Values estimated by a neural network for materials that may not exist:

## Fm-3m Ag(100) on R-3c GaF3(0001)
ML-r2SCAN+rVV10 results
remark: this method failed a lab check
W_sep: 0.86 J m-2

## Li3Sb(110)/Bi2Te3(0001) junction
ML-r2SCAN+rVV10 results
remark: this method failed a lab check
W_sep: 0.43 J m-2

## Fe(110)/cubic CdSe(110) junction
ML-r2SCAN+rVV10 results
remark: this method failed a lab check
W_sep: 1.81 J m-2

## P212121 BaGeO3(001) on Pnma BaCu2S2(101)
ML-r2SCAN+rVV10 results
remark: this method failed a lab check
W_sep: 0.82 J m-2

## AuZn(100)/BaPbO3(001) junction
ML-r2SCAN+rVV10 results
remark: this method failed a lab check
W_sep: 3.07 J m-2

## ZrW2(110)/PbO(100) junction
ML-r2SCAN+rVV10 results
remark: this method failed a lab check
W_sep: 1.55 J m-2

## P63/mmc Pr(0001) on R-3c Al2O3(0001)
ML-r2SCAN+rVV10 results
remark: this method failed a lab check
W_sep: 1.93 J m-2

## Pnma GdAlO3(001) on P63/mmc AuSn(0001)
ML-r2SCAN+rVV10 results
remark: this method failed a lab check
W_sep: 1.05 J m-2

## CaO(100)/ScAl3N4(010) [wurtzite (11-20)] junction
ML-r2SCAN+rVV10 results
remark: this method failed a lab check
W_sep: 1.16 J m-2

## Pnma LaGaO3(100) on P63mc InN(10-10)
ML-r2SCAN+rVV10 results
remark: this method failed a lab check
W_sep: 1.53 J m-2

## cubic CdS(110)/RbDyS2(10-11) junction
ML-r2SCAN+rVV10 results
remark: this method failed a lab check
W_sep: 0.53 J m-2

## ZrSiO4(100)/RuAl(100) junction
ML-r2SCAN+rVV10 results
remark: this method failed a lab check
W_sep: 2.00 J m-2

## SrF2(110)/CdZnTe2(100) [zincblende (110)] junction
ML-r2SCAN+rVV10 results
remark: this method failed a lab check
W_sep: 0.37 J m-2

## NdPt2(110)/MnTe(0001) junction
ML-r2SCAN+rVV10 results
remark: this method failed a lab check
W_sep: 1.84 J m-2

## cubic ZnS(111)A/Cu2SiS3(010) junction
ML-r2SCAN+rVV10 results
remark: this method failed a lab check
W_sep: 0.98 J m-2

## Sb2S3(100)/AgTcO4(001) junction
ML-r2SCAN+rVV10 results
remark: this method failed a lab check
W_sep: 0.36 J m-2